Learned estimates of DFT results for real and hypothetical materials

* CdSiSe [Pmn21], (0 1 0) surface: ML-RPBE OH adsorption energy using the revised PBE functional of Hammer, Hansen and Nørskov 1.07 eV
* CaHfO3/PbSnO3 heterojunction on Ba0.5Ca0.5HfO3(001): an ML model of a dielectric-dependent hybrid + spin-orbit coupling (remark: this method failed a lab check) barrier height for holes going from CaHfO3 to PbSnO3 -0.88 eV
* Sr (001)–Zr-terminated CaZrO3 (010) (orthorhombic perovskite type) interface: ML-r²SCAN+rVV10 (remark: this method failed a lab check) ideal work of separation 1.23 J m⁻²
* SiO2-Ta2O5-Sc2O3 glass (molar ratio 70.1:15.6:14.3): an ML model of a learned potential mass density ρm 3.78 g/cm^3